Estimates for ideal, clean interfaces

crystal	functional	remark	work of separation (WoS) [J/m²]
P4/nmm SrHBr(001) on I4/mmm Ba2ZrO4(110)	ML-estimated r2SCAN+rVV10	-	0.3
cubic LaZn(110)/cubic Laves phase HfMo2(111)	ML-estimated r2SCAN+rVV10	-	3.5
rhombohedral MoB2(10-14)/trigonal Ta2C(0001)	ML-estimated r2SCAN+rVV10	-	5.2
tetragonal HfH2(101)/tetragonal TlInTe2(211)	ML-estimated r2SCAN+rVV10	this method failed a lab check: work of separation	1